Machine-learning estimates, not calculations

{"formula": "SrPd₂(111) on top of Ti₃Al(0001)", "xc": "ML-estimated r2SCAN+rVV10", "separation work [J m⁻²]": 2.56}
{"formula": "PtSb(101̄0) on top of Al(110)", "xc": "ML-estimated r2SCAN+rVV10", "separation work [J m⁻²]": 1.86}
{"formula": "ZrRu(100) on top of NaRhO₂(101̄4)", "xc": "ML-estimated r2SCAN+rVV10", "remark": "this method failed a lab check: work of separation", "separation work [J m⁻²]": 4.44}
{"formula": "P-1 HfZrO4(001) [baddeleyite (001)] on Fm-3m CaS(100)", "xc": "ML-estimated r2SCAN+rVV10", "separation work [J m⁻²]": 0.8}
{"formula": "In(110) on top of Pd₃S(111)", "xc": "ML-estimated r2SCAN+rVV10", "separation work [J m⁻²]": 2.84}
{"formula": "FeSn(202̄1) on top of HfSi(210)", "xc": "ML-estimated r2SCAN+rVV10", "separation work [J m⁻²]": 2.28}
{"formula": "Gd₂BiO₂(001) on top of Li₂Te(111)", "xc": "ML-estimated r2SCAN+rVV10", "remark": "this method failed a lab check: work of separation", "separation work [J m⁻²]": 0.79}
{"formula": "Pt₃Si(111̄) on top of Pt₂Ge(112̄1)", "xc": "ML-estimated r2SCAN+rVV10", "separation work [J m⁻²]": 3.05}
{"formula": "W(110) on top of BaO(110)", "xc": "ML-estimated r2SCAN+rVV10", "remark": "this method failed a lab check: a work of adhesion's change between two substrates", "ideal work of separation (W_sep) [J m⁻²]": 1.61}
{"formula": "C2/m Ni3Sn4(20-1) on Cmcm CaSO4(001)", "xc": "ML-estimated r2SCAN+rVV10", "remark": "this method failed a lab check: work of separation", "separation work [J m⁻²]": 0.29}
{"formula": "HgCdTe₂(001) [zincblende (100)] on top of InSb(100)", "xc": "ML-estimated r2SCAN+rVV10", "separation work [J m⁻²]": 1}
{"formula": "NiAs(101̄0) on top of SrS₂(001)", "xc": "ML-estimated r2SCAN+rVV10", "remark": "this method failed a lab check: work of separation", "separation work [J m⁻²]": 1.07}
{"formula": "Ga₂Se₃(010) on top of KAs(001)", "xc": "ML-estimated r2SCAN+rVV10", "separation work [J m⁻²]": 0.77}
{"formula": "Nb₃Te(100) on top of YB₂(112̄0)", "xc": "ML-estimated r2SCAN+rVV10", "separation work [J m⁻²]": 3.29}
{"formula": "P42/nmc ZrO2(100) on Fd-3m Ag2MoO4(110)", "xc": "ML-estimated r2SCAN+rVV10", "separation work [J m⁻²]": 1.41}
{"formula": "Sb₂Te(0001) on top of Cs(111)", "xc": "ML-estimated r2SCAN+rVV10", "separation work [J m⁻²]": 0.69}
{"formula": "TaP(101) on top of HfH₂(101)", "xc": "ML-estimated r2SCAN+rVV10", "separation work [J m⁻²]": 2.92}
{"formula": "ScSi(001) on top of rhombohedral LaAlO₃(101̄4)", "xc": "ML-estimated r2SCAN+rVV10", "remark": "this method failed a lab check: work of separation", "separation work [J m⁻²]": 1.6}
{"formula": "ScAl₃(111) on top of La₄Ti₃O₁₂(0001)", "xc": "ML-estimated r2SCAN+rVV10", "remark": "this method failed a lab check: work of separation", "separation work [J m⁻²]": 1.74}
{"formula": "TaTe₂(201̄) on top of BaNiO₃(101̄0)", "xc": "ML-estimated r2SCAN+rVV10", "remark": "this method failed a lab check: work of separation", "separation work [J m⁻²]": 0.36}
{"formula": "Th(110) on top of Cu₁₅Si₄(110)", "xc": "ML-estimated r2SCAN+rVV10", "separation work [J m⁻²]": 3.39}
{"formula": "HfB₂(0001) on top of Cs₂S₃(010)", "xc": "ML-estimated r2SCAN+rVV10", "remark": "this method failed a lab check: work of separation", "separation work [J m⁻²]": 0.84}
{"formula": "Li(110) on top of B-terminated NbB₂(0001)", "xc": "ML-estimated r2SCAN+rVV10", "remark": "this method has passed no lab check, and failed one on pairs that react", "ideal work of separation (W_sep) [J m⁻²]": 3.82}
{"formula": "ZrW₂(110) on top of Cu₂ZnGeS₄(110)", "xc": "ML-estimated r2SCAN+rVV10", "remark": "this method failed a lab check: work of separation", "separation work [J m⁻²]": 3.18}